Predictions of a model fitted to DFT for possibly hypothetical materials:

[ML-r²SCAN] amorphous Ni75Zr19B6 (remark: a learned potential made the glass): average coordination number = 11.9
[ML-r2SCAN+rVV10] Ta17Se46S29Te8 glass (remark: a learned potential made the glass): average coordination number = 3.1